A fitted model's guesses:

Q: What does ML-r²SCAN+rVV10 with HSE06 band edges give for the Pt(001)/NaCl(110) interface?
A: The electron barrier is 3.14 eV.

Q: What does ML-r²SCAN+rVV10 give for a chalcopyrite AgGaTe₂(101)/bcc Cr(111) junction (remark: this method failed a lab check)?
A: The work of separation is 2.33 J/m².

Task: estimate the ML-DFT (r2SCAN) result for HfBeN₂ [No. 227].
Answer: energy of formation -1.35 eV/atom

Q: What does ML-DFT (r2SCAN) give for Sc2S3 [C2/m] (temperature: 300)?
A: The mean lattice thermal conductivity with one isotope of each element at 300 K by the Boltzmann equation in r2SCAN is 5.2 W/(m K).

Q: What does ML-DFT (r2SCAN) give for YNi₂Zn₃ [No. 191]?
A: The plasma frequency is 5.08 eV.

Q: What does ML-DFT (r2SCAN) give for SrMgV₂PbO₈ [No. 14] (temp. 300 K)?
A: The isotopically pure lattice thermal conductivity is 1.39 W/(m K).

Q: What does ML-DFT (r2SCAN) give for FeCo2Ga on 6H-SiC(0001)?
A: The interface energy is 2.83 J/m².

Task: estimate the ML-r²SCAN with HSE06 band edges result for a Pr-for-Ca substitution in CaAl₂O₄ [No. 11] (remark: further charges may be stable; 4f levels left out).
Answer: transition level above valence band (+1/0) 5.81 eV

Q: What does ML-r²SCAN+U give for Co₂NiB₇ClO₁₃ [No. 2]?
A: The hole mass is 13.5 m_e.

Q: What does ML-r²SCAN+rVV10 with HSE06 band edges give for the W(110)/BaSO₄(001) interface?
A: The electron barrier is 3.62 eV.

Q: What does ML-r²SCAN+rVV10 with HSE06 band edges give for a Ca-for-Al substitution in In₃AlAs₄ [No. 215] (optimal growth conditions for forming the defect) (remark: further charges may be stable)?
A: The formation energy with Fermi level in mid gap is 1.70 eV.

Q: What does ML-r²SCAN+rVV10 give for LuO(BrO3) [Aem2]?
A: The hole mass is 2.12 m_e.

Q: What does ML-r²SCAN with HSE06 band edges give for Al on Zn's site in Mg3ZnO4 [P4/mmm] (remark: further charges may be stable)?
A: The transition level above valence band (+1/0) is 4.52 eV.

Task: estimate the ML-DFT (r2SCAN) result for a (100) slab of MgS₂ [No. 205] (from the bulk band edges).
Answer: ionization energy 5.90 eV

Q: What does ML-DFT (r2SCAN) give for 4H-SiC(0001̄) contacted by PtGa₂?
A: The interface energy is 1.59 J/m².

Q: What does ML-DFT (r2SCAN) give for the (110) surface of Pr4ZnFe2TeS8 [Pmn21] (remark: 4f levels left out)?
A: The ionization energy is 4.63 eV.